Task: estimate the ML-r²SCAN+rVV10 result for WC (11-20) grown on InVO4 (010) (remark: this method failed a lab check).
Answer: work of separation 2.26 J/m²

Task: estimate the ML-r²SCAN+rVV10 result for PtAs2 (100) grown on CuTe (001) (remark: this method failed a lab check).
Answer: work of separation 0.42 J/m²